Estimated by a model fitted to DFT

Q: What does ML-predicted r²SCAN+rVV10 give for Pnma PtGe(011) on R-3m NaLuS2(10-14) (remark: this method failed a lab check: work of separation)?
A: The work of separation is 0.68 J/m².

Q: What does ML-predicted r²SCAN+rVV10 give for RhTe(10-11) grown on CaTi2O4(001)?
A: The work of separation is 1.47 J/m².